These calculated values have been blurred a little, so none is exact.

Q: What is the approximate r²SCAN interfacial segregation energy relative to bulk GaN for sulfur occupying the nitrogen site at the boundary between the AlN layer and the underlying GaN(0001) (2.85 × 10¹⁴ atoms per square centimeter)? A: about 0.1 eV.
For a HfMo2(111)/cubic HfO2(111) junction (remark: this method failed a lab check: work of separation), the ideal work of separation expected from approximate r2SCAN+rVV10 is about 2.27 J/m².
The approximate r²SCAN prediction for the ΔE_seg per defect of a Σ17(530) grain boundary in Cu with C at interstitial site 2 and O at the tight substitutional site is about -1.22 eV.
If approximate HSE06 is used for the silicon-vacancy pair (Si_Al–V_N) in AlN, the resulting transition level ε(2+/1+) measured down from the CBM is about 2.2 eV.
The metastable transition level ε(1+/0) measured from the VBM that approximate PBE0 assigns to a germanium dopant on an yttrium site (Ge_Y) in bixbyite Y2O3 is about 4.68 eV.
For migration of the hydrogen interstitial in AlN (singly negative), we find the approximate HSE06 barrier to migration in the [0 0 1] direction to be 1.85 eV.
With the approximate r²SCAN functional, the work of adhesion W_ad for rigid separation for crystalline W3Ru on an a-ZrO2 substrate, with 2 O/nm² at the interface (remark: a learned potential made the glass) works out to about 3.9 J/m².
The E_c − E_F at the interface obtained with approximate r2SCAN+rVV10 with HSE06 band edges for an Ag3Sn(100)/zinc-blende BN(110) stack (remark: this method failed a lab check: a barrier's change between two metals on one substrate) is about 1.78 eV.
The table lists the approximate r²SCAN grain boundary segregation free energy for selenium in molybdenum at 750 K as -1.4 eV.
With exchange and correlation described by approximate HSE06, the binding energy of the complex for F_O^{1+} + N_O^{0} ⇌ (F_O–N_O)^{1+} (positive = bound) for the fluorine-nitrogen pair (F_O–N_O) in sinoite (Si2N2O) is about 0.1 eV.
We consider crystalline WN on an a-HfSiO4 substrate, with 4.5 O/nm² at the interface (remark: a learned potential made the glass), for which the approximate r²SCAN work of adhesion W_ad for rigid separation is 2.48 J/m².
The value we adopt for the approximate r2SCAN+rVV10 with HSE06 band edges E_c − E_F at the interface of monolayer BiOCl on Ti(0001) (remark: the sheet didn't stay whole; this method failed a lab check: a barrier's change between two contacts, against spectra) is about 2.5 eV.
Using approximate PBE0, we find that the transition level ε(4+/2+) measured from the VBM for the sulfur-sulfur pair (S_O–S_O) in monoclinic Ga2O3 (remark: S_O–S_O(+4) may not be converged; the host may rearrange around S_O–S_O(+4)) is about 1.01 eV.
In the case of boron replacing silicon at site 4 (surrounded by 2 Hf and 4 Si) in atomic plane 2 of sample 3 of an amorphous Hf0.50Si0.50 contact on silicon, the E_seg relative to the bulk from approximate r2SCAN (VASP, unrelaxed, k points: 4, spin orbit: False) is about -1.26 eV.
Approximate r²SCAN puts the formation energy of a vacancy for diffusion of tungsten-site tin via tungsten vacancies in W at 3.41 eV.
With exchange and correlation described by approximate r²SCAN, the segregation energy relative to bulk silicon for Si0.5Ge0.5 on (110) Si with Tl substitution for either Ge or Si at the interface (0.6 × 10¹⁴ atoms per square centimeter) (remark: the alloy is an ordered stand-in) is -0.14 eV.
